ML-r2SCAN meta-GGA gives InAl3P4 (P-43m) an αV/3 at room temperature of 3.9 ×10⁻⁶ K⁻¹. ML-r2SCAN, quasi-harmonic to first order gives AgHoGeO4 (Pnma) a r2SCAN-calculated average linear thermal expansivity at room temperature of 7.1 ×10⁻⁶ K⁻¹. ML-r2SCAN meta-GGA predicts that Ba5SiBi2O4 (P2_1) has an αV/3 at room temperature of 13.9 ×10⁻⁶ K⁻¹. ML-r2SCAN+rVV10, quasi-harmonic to first order predicts that Bi5As6P3 (I-4m2) has a r2SCAN-calculated average linear thermal expansivity at room temperature of 9.0 ×10⁻⁶ K⁻¹.